Estimated by a model fitted to DFT

formula & method & remark & work of separation [J/m²] \\
\hline
I4/mmm Pa(110) on Pnma PdGe(011) & ML-predicted r²SCAN+rVV10 & - & 3.18 \\
P63/mmc Ru(0001) on Fm-3m NdS(100) & ML-predicted r²SCAN+rVV10 & - & 2.46 \\
cubic V$_3$Si(110) grown on tetragonal Mo$_3$B$_2$(100) & ML-predicted r²SCAN+rVV10 & - & 5.8 \\
cubic ScS(100) grown on cubic GaN(100) & ML-predicted r²SCAN+rVV10 & this method failed a lab check: work of separation & 3.17 \\